Ge on B's site in BSc3O8 [P21/c] (in the growth that favours it most) was studied in ML-r2SCAN with HSE06 band edges (remark: further charges may be stable), where its formation energy with the Fermi level at midgap equals 1.68 eV.
A V(Ag) center in Ag4CdGe2S7 [Cc] (under the most favorable growth conditions for the defect) was studied in ML-r2SCAN with HSE06 band edges (remark: further charges may be stable), where its formation energy with the Fermi level at midgap equals 0.20 eV.
Within an ML model of the study of a defect (r2SCAN+rVV10, against HSE06's band edges), a Se(P) center in InGaTe3P3F [P-1] (remark: further charges may be stable) is found to have a defect formation energy at mid-gap under the most favorable growth conditions of 1.03 eV.
Within ML-r2SCAN with HSE06 band edges, a Zr(Y) center in SrY2PdSO8 [P63/mmc] (under the most favorable growth conditions for the defect) (remark: further charges may be stable) is found to have a formation energy with the Fermi level at midgap of 1.17 eV.
A Zr(W) center in BaWO4 [P21/c] (under the most favorable growth conditions for the defect) was studied in ML-r2SCAN with HSE06 band edges (remark: further charges may be stable), where its formation energy with the Fermi level at midgap equals 1.38 eV.
A Ca(Na) center in Na2CuBO4 [P1] was studied in an ML model of the study of a defect (r2SCAN, against HSE06's band edges) (remark: further charges may be stable), where its defect formation energy at mid-gap under the most favorable growth conditions equals 0.30 eV.
A H(i) center in AgCl [Pnma] was studied in an ML model of the study of a defect (r2SCAN, against HSE06's band edges) (remark: further charges may be stable), where its defect formation energy at mid-gap under the most favorable growth conditions equals 1.50 eV.
A V(In) center in InGeSiSb [Cc] (under the most favorable growth conditions for the defect) was studied in ML-r2SCAN+rVV10 with HSE06 band edges (remark: further charges may be stable), where its formation energy with the Fermi level at midgap equals 2.10 eV.
Within ML-r2SCAN+rVV10 with HSE06 band edges, a Sb(Te) center in ordered Mg0.25Hg0.5Cd0.25Te [I-42m] (under the most favorable growth conditions for the defect) (remark: further charges may be stable) is found to have a formation energy with the Fermi level at midgap of 0.96 eV.
A La(Hf) center in LiCu3HfTe4 [P-43m] (under the most favorable growth conditions for the defect) was studied in ML-r2SCAN+rVV10 with HSE06 band edges (remark: further charges may be stable), where its formation energy with the Fermi level at midgap equals 1.40 eV.
A Ba(Ga) center in SrGaAsS [R3m] (under the most favorable growth conditions for the defect) was studied in ML-r2SCAN with HSE06 band edges (remark: further charges may be stable), where its formation energy with the Fermi level at midgap equals 2.60 eV.
A Sn(O) center in ZnP2O6 [C2/c] (under the most favorable growth conditions for the defect) was studied in ML-r2SCAN with HSE06 band edges (remark: further charges may be stable), where its formation energy with the Fermi level at midgap equals 3.77 eV.
A V(Si) center in Ni2SiS4 [Fd-3m] (under the most favorable growth conditions for the defect) was studied in ML-r2SCAN with HSE06 band edges (remark: further charges may be stable), where its formation energy with the Fermi level at midgap equals 2.19 eV.
A Ho(La) center in La(SH)3 [P63/m] (under the most favorable growth conditions for the defect) was studied in ML-r2SCAN+rVV10 with HSE06 band edges (remark: further charges may be stable), where its formation energy with the Fermi level at midgap equals 0.64 eV.
Within an ML model of the study of a defect (r2SCAN+rVV10, against HSE06's band edges), a Li(i) center in Dy2Se2S [Immm] (remark: further charges may be stable) is found to have a defect formation energy at mid-gap under the most favorable growth conditions of -0.77 eV.
Within ML-r2SCAN+rVV10 with HSE06 band edges, a Se(Te) center in Cu2HgSnTeSe3 [Cm] (under the most favorable growth conditions for the defect) (remark: further charges may be stable) is found to have a formation energy with the Fermi level at midgap of -0.01 eV.
A V(Ga) center in Ga2(SeO3)3 [P21/c] (under the most favorable growth conditions for the defect) was studied in ML-r2SCAN with HSE06 band edges (remark: further charges may be stable), where its formation energy with the Fermi level at midgap equals 2.38 eV.
A Te(Sb) center in RhSb2 [P21/c] (under the most favorable growth conditions for the defect) was studied in ML-r2SCAN with HSE06 band edges (remark: further charges may be stable), where its formation energy with the Fermi level at midgap equals 0.18 eV.
Interstitial S in Nb2Ni3S8 [Pbam] (in the growth that favours it most) was studied in ML-r2SCAN with HSE06 band edges (remark: further charges may be stable), where its formation energy with the Fermi level at midgap equals 1.15 eV.
A F(i) center in rhombohedral DyOF (under the most favorable growth conditions for the defect) was studied in ML-r2SCAN with HSE06 band edges (remark: further charges may be stable), where its formation energy with the Fermi level at midgap equals 0.19 eV.
A Hf(Pd) center in Bi2PdHfSe6 [P21/c] (under the most favorable growth conditions for the defect) was studied in ML-r2SCAN+rVV10 with HSE06 band edges (remark: further charges may be stable), where its formation energy with the Fermi level at midgap equals 0.84 eV.
A V(Zn) center in ordered Mg0.5Hg0.25Zn0.25Se [I-42m] (under the most favorable growth conditions for the defect) was studied in ML-r2SCAN+rVV10 with HSE06 band edges (remark: further charges may be stable), where its formation energy with the Fermi level at midgap equals 1.77 eV.
A Se(i) center in NaPb2LaSe4 [Imma] (under the most favorable growth conditions for the defect) was studied in ML-r2SCAN+rVV10 with HSE06 band edges (remark: further charges may be stable), where its formation energy with the Fermi level at midgap equals 1.10 eV.
A Cd(Mg) center in ordered Mg0.5Cd0.5SiP2 [I-4] (under the most favorable growth conditions for the defect) was studied in ML-r2SCAN with HSE06 band edges (remark: further charges may be stable), where its formation energy with the Fermi level at midgap equals -0.04 eV.
A Ni(i) center in HgBe2Te3 [I-4m2] was studied in an ML model of the study of a defect (r2SCAN+rVV10, against HSE06's band edges) (remark: further charges may be stable), where its defect formation energy at mid-gap under the most favorable growth conditions equals 1.58 eV.
Within ML-r2SCAN with HSE06 band edges, a F(O) center in CaCuOF [P4/nmm] (under the most favorable growth conditions for the defect) (remark: further charges may be stable) is found to have a formation energy with the Fermi level at midgap of 1.90 eV.
Within ML-r2SCAN with HSE06 band edges, a H(i) center in Ba4Ga2O7 [P21/c] (under the most favorable growth conditions for the defect) (remark: further charges may be stable) is found to have a formation energy with the Fermi level at midgap of 0.56 eV.
Within an ML model of the study of a defect (r2SCAN, against HSE06's band edges), a Ni(i) center in PdS [P42/m] (remark: further charges may be stable) is found to have a defect formation energy at mid-gap under the most favorable growth conditions of 0.40 eV.
Within ML-r2SCAN with HSE06 band edges, a Mo(V) center in LaVO4 [P21/c] (under the most favorable growth conditions for the defect) (remark: further charges may be stable) is found to have a formation energy with the Fermi level at midgap of -0.99 eV.
Within ML-r2SCAN with HSE06 band edges, Hf on Al's site in AlN [F-43m] (in the growth that favours it most) (remark: further charges may be stable) is found to have a formation energy with the Fermi level at midgap of 0.62 eV.
Within ML-r2SCAN with HSE06 band edges, a Mn(Ca) center in Ca2NF [Fd-3m] (under the most favorable growth conditions for the defect) (remark: further charges may be stable) is found to have a formation energy with the Fermi level at midgap of 0.28 eV.
Within ML-r2SCAN+rVV10 with HSE06 band edges, Mg on Zn's site in Mg3Zn2CdSe6 [C2] (in the growth that favours it most) (remark: further charges may be stable) is found to have a formation energy with the Fermi level at midgap of -0.04 eV.